{"formula": "Sr3Si2", "sg": "P4/mbm", "xc": "ML-r2SCAN", "compression modulus [GPa]": 34.9}
{"formula": "Ba3Sr2Co5Sn10", "sg": "Pc", "xc": "ML-r2SCAN", "G-modulus [GPa]": 29.2}
{"formula": "tetragonal ZnBaAsBr", "sg": "P4/nmm", "xc": "ML-r2SCAN", "r2SCAN-calculated ε_inf": 6.96}
{"formula": "orthorhombic CuPtAu2", "sg": "Cmmm", "case": "(0 1 0)-oriented surface", "xc": "ML-r2SCAN", "E_surf [J m-2]": 1.14}
{"formula": "PbZr0.5Hf0.5O3/KTaO3 on BaSn0.25Ti0.75O3(001)", "xc": "an ML model of a dielectric-dependent hybrid + spin-orbit coupling", "remark": "this method failed a lab check", "band offset CBM(KTaO3) − CBM(PbZr0.5Hf0.5O3) [eV]": -0.37}
{"formula": "orthorhombic zinc metagermanate", "sg": "Cmme", "case": "(1 1 0)-oriented surface", "xc": "an ML model of the study of adsorption in HSE06 (starting from r2SCAN's structures)", "adsorption energy E_ads of OH calculated with the HSE06 hybrid functional [eV]": 2.15}
{"formula": "monolayer GaTe on ZrC(100)", "xc": "ML-r2SCAN+rVV10 with HSE06 band edges", "remark": "this method failed a lab check", "n-type Schottky barrier [eV]": 0.49}
{"formula": "Fm-3m PbSe(110) on I-42d CuGaTe2(110)", "xc": "ML-r2SCAN+rVV10 with HSE06 band edges", "band offset VBM(PbSe) − VBM(CuGaTe2) [eV]": -0.29}
{"formula": "In0.875Ga0.125Sb/InSb on InSb(001)", "xc": "ML-HSE06 + spin-orbit coupling", "remark": "this method failed a lab check", "band offset VBM(In0.875Ga0.125Sb) − VBM(InSb) [eV]": 0.03}
{"formula": "triclinic Ba2Si3BC", "sg": "P-1", "case": "neutral V_Ba defect, under barium-rich conditions", "xc": "ML-r2SCAN", "ΔEf [eV]": 3.22}
{"formula": "Ba2Ho(BO3)2Cl", "sg": "P21/m", "xc": "ML-r2SCAN", "compression modulus [GPa]": 76}
{"formula": "monoclinic gallium orthotantalate", "sg": "P2/c", "case": "W_Ta defect", "xc": "ML-HSE06", "remark": "further charges may be stable", "transition level ε(1+/0) measured from the VBM [eV]": 3.79}
{"formula": "I4/mmm Ca4As2O(001) on C2/m Lu2Si2O7(010)", "xc": "ML-r2SCAN+rVV10", "remark": "this method failed a lab check", "separation work [J m-2]": 1.56}
{"formula": "monoclinic Fe3Na2O6", "sg": "C2/m", "xc": "ML-r2SCAN+U", "compression modulus [GPa]": 101}
{"formula": "monoclinic C3H5N9Se4", "sg": "P21/m", "xc": "ML-HSE06", "estimated energy gap [eV]": 2.38}
{"formula": "cubic Pt7Ge", "sg": "Fm-3m", "case": "(1 1 0)-oriented surface", "xc": "ML-r2SCAN", "vacuum work function [eV]": 5.19}
{"formula": "glassy Te-Ge-Se (40 at.% Ge and 16 at.% Se, balance Te)", "xc": "ML-r2SCAN", "remark": "a learned potential made the glass", "static relative permittivity εr": 23.1}
{"formula": "CaMg on amorphous ZrO2", "xc": "ML-r2SCAN", "remark": "a learned potential made the glass", "work per unit area to separate the interface without relaxation [J m-2]": 2.92}
{"formula": "InPSb (43.75% Sb)–In0.25Al0.75As0.5Sb0.5 heterointerface, (001) orientation, at the in-plane lattice constant of InP", "xc": "ML-HSE06 + spin-orbit coupling", "remark": "this method failed a lab check", "band offset VBM(InP0.5625Sb0.4375) − VBM(In0.25Al0.75As0.5Sb0.5) [eV]": 0.28}
{"formula": "monoclinic SnCuSi2O6", "sg": "C2/c", "case": "neutral V_O defect, under oxygen-rich conditions", "xc": "ML-r2SCAN+U", "ΔEf [eV]": 4.44}
{"formula": "monoclinic BHSe", "sg": "C2/m", "xc": "ML-r2SCAN+rVV10", "remark": "without LO-TO splitting", "ω_max(Γ) [cm-1]": 2767}
{"formula": "GeAsSe (001) (Pnna) covered by NdZn (100) (Pm-3m)", "xc": "ML-r2SCAN+rVV10", "remark": "this method failed a lab check", "separation work [J m-2]": 2.74}
{"formula": "glassy La-As-Se (38 at.% As and 21 at.% Se, balance La)", "xc": "ML-r2SCAN with HSE06's shift", "remark": "a learned potential made the glass; this method failed a lab check", "estimated Tauc band gap [eV]": 1.94}
{"formula": "AlP (111)A (F-43m)/C (110) (Fd-3m) heterojunction", "xc": "ML-r2SCAN+rVV10 with HSE06 band edges", "band offset VBM(AlP) − VBM(C) [eV]": -0.40}